Approximate values from a learned model:

According to ML-r2SCAN meta-GGA, Ca3Mg5SnTe8Se (C2/m) has a κ_L (avg., isotopically pure, 300 K, r2SCAN-BTE) of 1.36 W/mK. According to ML-r2SCAN with HSE06 band edges, a S-on-F substitution (S_F) in BaZnF4 (#36) (remark: further charges may be stable) has an acceptor level (0/-1) above E_v of 2.93 eV. At the ML model of a dielectric-dependent hybrid + spin-orbit coupling level, Sr0.5Pb0.5TiO3/KNbO3 on SrZrO3(001) (remark: this method failed a lab check) shows a ΔE_c (KNbO3 relative to Sr0.5Pb0.5TiO3) of -0.47 eV. At the ML-r2SCAN+rVV10 level, Fr4Cs6Mg9Sn3P18 (#2) shows an average electron effective mass of 1.18 m0. According to ML-r2SCAN meta-GGA, Sc3ZrN (#63) has a plasma energy ħω_p of 2.29 eV. According to ML-r2SCAN meta-GGA, V5Ga3 (#193) has a rigidity modulus of 86 GPa. At the ML-HSE06 hybrid DFT level, Na3Fe2Cl9 (#164) shows a predicted E_g of 2.86 eV. At the ML-HSE06 hybrid DFT level, an As-site vacancy (V_As) in SrMgBe4As4 (#164) (remark: further charges may be stable) shows an acceptor level (0/-1) above E_v of 1.20 eV. According to ML-r2SCAN meta-GGA, Ba2PdTiO6 (#2) (T = 300 K) has a κ_L (isotopically pure) of 3.6 W/mK. According to ML-r2SCAN meta-GGA, the Ti11Ge8 (001) surface (#62) has a Cl adsorption energy (r2SCAN) of -2.96 eV. According to ML-r2SCAN meta-GGA, HfPt5As (R3m) has a formation energy from the elements of -0.68 eV atom⁻¹. At the ML-r2SCAN+D4 level, CsNa2YCl6 (#146) shows an incompressibility of 18.8 GPa. According to ML-r2SCAN meta-GGA, CaAl2O4 (#182) (T = 300 K) has a κ_L (isotopically pure) of 3.8 W/mK. According to ML-r2SCAN+rVV10, Ta0.51La0.25Y0.24O2.01 glass (remark: a learned potential made the glass) has a formation energy per atom of -3.45 eV atom⁻¹. According to ML-r2SCAN meta-GGA, the Co(Sn) alloy at 550 K has a grain boundary segregation free energy of -0.65 eV. According to ML-r2SCAN+rVV10 with HSE06 band edges, the BaB2Se6(001)/SiO2(101) [I-42d] heterojunction has a ΔE_v (BaB2Se6 relative to SiO2) of 3.82 eV.